Machine-learning estimates, not calculations

I-42m Cu<sub>2</sub>ZnSiTe<sub>4</sub>(110)/Pnma BaCeO<sub>3</sub>(010) interface
functional: ML-r²SCAN+rVV10
work of separation: 0.7 J/m²

P6<sub>3</sub>mc MoN(11-20)/I4/mmm HfH<sub>2</sub>(101) interface
functional: ML-r²SCAN+rVV10
work of separation: 3.5 J/m²

V-ended aluminium diboride-structured VB<sub>2</sub>(0001)–Cr(110) interface
functional: ML-r²SCAN+rVV10
remark: this method has passed no lab check, and failed one on pairs that react
work of separation: 5.1 J/m²

R-3m SrCN2(01-12) on P4/nmm CaHCl(001)
functional: ML-r²SCAN+rVV10
work of separation: 0.5 J/m²

P6/mmm NdGa2(10-12) on P63/mmc NiSb(10-11)
functional: ML-r²SCAN+rVV10
work of separation: 2.6 J/m²

Fm-3m LuS(100)/Fd-3m La<sub>2</sub>Zr<sub>2</sub>O<sub>7</sub>(110) interface
functional: ML-r²SCAN+rVV10
remark: this method failed a lab check: work of separation
work of separation: 1.1 J/m²

P6<sub>3</sub>/mmc Ti<sub>3</sub>SiC<sub>2</sub>(10-12)/Pm-3m Na<sub>3</sub>OCl(110) interface
functional: ML-r²SCAN+rVV10
remark: this method failed a lab check: work of separation
work of separation: 1.1 J/m²

Pm-3m TmTl(110) on P63/mmc AlTi4N3(0001)
functional: ML-r²SCAN+rVV10
work of separation: 3.1 J/m²

P6/mmm VB<sub>2</sub>(10-12)/Pm-3m YAg(100) interface
functional: ML-r²SCAN+rVV10
work of separation: 3.7 J/m²

P-6m2 TaN(10-10) on Pnma SrZnO2(100)
functional: ML-r²SCAN+rVV10
remark: this method failed a lab check: work of separation
work of separation: 1.1 J/m²

P6<sub>2</sub>22 TaGe<sub>2</sub>(10-10)/Pm-3m MgAu(110) interface
functional: ML-r²SCAN+rVV10
work of separation: 2 J/m²

Pna2<sub>1</sub> ZnCl<sub>2</sub>(110)/Pnma Mg<sub>2</sub>SiO<sub>4</sub>(100) interface
functional: ML-r²SCAN+rVV10
work of separation: 0.8 J/m²

P6/mmm NbAu<sub>2</sub>(11-20)/Fm-3m NdSe(100) interface
functional: ML-r²SCAN+rVV10
work of separation: 2.1 J/m²

Fm-3m ScS(100)/R-3m KDyS<sub>2</sub>(10-14) interface
functional: ML-r²SCAN+rVV10
remark: this method failed a lab check: work of separation
work of separation: 0.6 J/m²

R3m ZrCl<sub>2</sub>(0001)/I4/mmm Ba<sub>2</sub>ZrO<sub>4</sub>(001) interface
functional: ML-r²SCAN+rVV10
work of separation: 0.2 J/m²

I4/mmm Y<sub>2</sub>BiO<sub>2</sub>(001)/Fm-3m Th(110) interface
functional: ML-r²SCAN+rVV10
work of separation: 2.3 J/m²